According to ML-r2SCAN+rVV10, Cmcm TiSi2(010) on Fm-3m Cu(100), fit 3 has a smallest cross-interface atomic separation of 2.30 angstrom.
According to ML-r2SCAN+rVV10, P63/mcm Hf5Al3N(10-10) on Pnna BiNbO4(010) has a smallest cross-interface atomic separation of 1.81 angstrom.
At the ML-r2SCAN+rVV10 level, P6_3/mmc Mg(0001) deposited on Pmn2_1 Cu2MgSiS4(010) shows a smallest cross-interface atomic separation of 2.53 angstrom.
At the ML-r2SCAN+rVV10 level, P-62m SrP(10-10) on I-42d AgAlSe2(101) shows a smallest cross-interface atomic separation of 2.32 angstrom.
According to ML-r2SCAN+rVV10, Fm-3m Li2Te(111) deposited on Fm-3m PbTe(110) has a smallest cross-interface atomic separation of 2.81 angstrom.
At the ML-r2SCAN+rVV10 level, P-42_1m BaTe3(100) deposited on Pm-3m Sr3SnO(110), coincidence cell 3 shows a smallest cross-interface atomic separation of 2.93 angstrom.
At the ML-r2SCAN+rVV10 level, Fm-3m Ni(100) deposited on Immm Sr2PdO3(001), coincidence cell 2 shows a smallest cross-interface atomic separation of 1.98 angstrom.
At the ML-r2SCAN+rVV10 level, Pca2_1 HfO2(210) deposited on Fm-3m DyH2(111) shows a smallest cross-interface atomic separation of 2.04 angstrom.